compound  theory  remark  effective gate work function φm,eff [eV]
largely disordered Ru₃Be/a-HfO₂ interface, interfacial oxygen 2 nm⁻²  ML-r2SCAN  a learned potential made the glass; this method failed a lab check  4.52
W₃Ir/a-Al₂O₃ interface, interfacial oxygen 2 nm⁻²  ML-r2SCAN  a learned potential made the glass; this method failed a lab check  4.44
largely disordered AlBe/a-Al₂O₃ interface  ML-r2SCAN  a learned potential made the glass; this method failed a lab check  3.68
W3Mn on amorphous HfO2  ML-r2SCAN  a learned potential made the glass; this method failed a lab check  3.89
AlIn/a-HfO₂ interface, interfacial oxygen 2 nm⁻²  ML-r2SCAN  a learned potential made the glass; this method failed a lab check  3.71
crystalline Ta₃Ni/a-ZrO₂ interface, interfacial oxygen 7 nm⁻²  ML-r2SCAN  a learned potential made the glass; this method failed a lab check  3.88
TcRe/a-ZrO₂ interface, interfacial oxygen 7 nm⁻²  ML-r2SCAN  a learned potential made the glass; this method failed a lab check  4.84
largely disordered AlBa/a-ZrO₂ interface  ML-r2SCAN  a learned potential made the glass; this method failed a lab check  3.52
PtRh/a-SiO₂ interface  ML-r2SCAN  a learned potential made the glass; this method failed a lab check  4.90
crystalline HfNbN₂/a-ZrO₂ interface  ML-r2SCAN  a learned potential made the glass; this method failed a lab check  3.82
Zr₃Ir/a-SiO₂ interface  ML-r2SCAN  a learned potential made the glass; this method failed a lab check  3.55
CrW/a-HfO₂ interface  ML-r2SCAN  a learned potential made the glass; this method failed a lab check  3.91